Machine-learning estimates, not calculations

Ba (110)–ζ-Fe2N-type Mo₂C (111) interface; estimated r2SCAN+rVV10 (remark: this method has passed no lab check, and failed one on pairs that react); interfacial work of separation: 1.93 J m-2
Be (0001)–thortveitite-type Y₂Si₂O₇ (110) interface; estimated r2SCAN+rVV10 (remark: this method failed a lab check: a work of adhesion's change between two substrates); interfacial work of separation: 0.92 J m-2
C2/c Nb2O5(100) on R-3 MgTiO3(01-12); estimated r2SCAN+rVV10; interfacial work of separation: 2.44 J m-2
film of Zn (0001) (P6₃/mmc) on Ti₂InN (0001) (P6₃/mmc); estimated r2SCAN+rVV10; interfacial work of separation: 3.37 J m-2
film of Ir₂Si (100) (Pnma) on SrGa₄ (101) (I4/mmm); estimated r2SCAN+rVV10; interfacial work of separation: 3.48 J m-2
P42/mnm MoO2(101) on P-3m1 CaMg2Bi2(0001); estimated r2SCAN+rVV10 (remark: this method failed a lab check: work of separation); interfacial work of separation: 1.34 J m-2
film of LuMg (110) (Pm3̄m) on ZrCoBi (110) (F4̄3m); estimated r2SCAN+rVV10 (remark: this method failed a lab check: work of separation); interfacial work of separation: 2.41 J m-2
film of NbIr (101) (P4/mmm) on KNdS₂ (101̄4) (R3̄m); estimated r2SCAN+rVV10 (remark: this method failed a lab check: work of separation); interfacial work of separation: 1.33 J m-2
film of Ta (111) (Im3̄m) on Tm (101̄1) (P6₃/mmc); estimated r2SCAN+rVV10; interfacial work of separation: 3.35 J m-2
Ce (111)–TiO₂ (110) (rutile type) interface; estimated r2SCAN+rVV10 (remark: this method failed a lab check: a work of adhesion's change between two substrates); interfacial work of separation: 2.78 J m-2
Pm-3m HoRh(111) on P4/mmm PdHg(110); estimated r2SCAN+rVV10; interfacial work of separation: 2.62 J m-2
film of SiTe₂ (011̄1) (P3̄m1) on Cd (0001) (P6₃/mmc); estimated r2SCAN+rVV10; interfacial work of separation: 0.48 J m-2
P63/mmc Cr2AlC(0001) on Pnma TlAgTe(001); estimated r2SCAN+rVV10 (remark: this method failed a lab check: work of separation); interfacial work of separation: 2.22 J m-2
Ir (111)–Ta-terminated TaN (0001) (tungsten carbide type) interface; estimated r2SCAN+rVV10 (remark: this method has passed no lab check, and failed one on pairs that react); interfacial work of separation: 6.52 J m-2
P21/c MoO2(100) on I4/mcm Ta2Ni(110); estimated r2SCAN+rVV10; interfacial work of separation: 3.59 J m-2
film of Ag₂F (011̄1) (P3̄m1) on BaHCl (101) (P4/nmm); estimated r2SCAN+rVV10 (remark: this method failed a lab check: work of separation); interfacial work of separation: 1.13 J m-2
film of LaCd (100) (Pm3̄m) on HfRu (111) (Pm3̄m); estimated r2SCAN+rVV10; interfacial work of separation: 3.8 J m-2
film of VH₂ (111) (Fm3̄m) on Nb₃Sn (110) (Pm3̄n); estimated r2SCAN+rVV10; interfacial work of separation: 3.62 J m-2
Fd-3m TiW(100) [bcc (100)] on I-42d CuPN2(101); estimated r2SCAN+rVV10 (remark: this method failed a lab check: work of separation); interfacial work of separation: 4.48 J m-2
film of YSi (010) (Cmcm) on SiO₂ (101̄0) (P3₂21); estimated r2SCAN+rVV10 (remark: this method failed a lab check: work of separation); interfacial work of separation: 2.76 J m-2
film of Bi₂S₃ (100) (Pnma) on GaN (110) (F4̄3m); estimated r2SCAN+rVV10; interfacial work of separation: 0.54 J m-2
P213 PdGa(100) on Pm-3n V3Si(100); estimated r2SCAN+rVV10; interfacial work of separation: 3.89 J m-2
Fm-3m ZrB12(111) on R-3 MgTiO3(0001); estimated r2SCAN+rVV10 (remark: this method failed a lab check: work of separation); interfacial work of separation: 1.12 J m-2
film of TiRe (110) (Pm3̄m) on SmRh (111) (Pm3̄m); estimated r2SCAN+rVV10; interfacial work of separation: 3.77 J m-2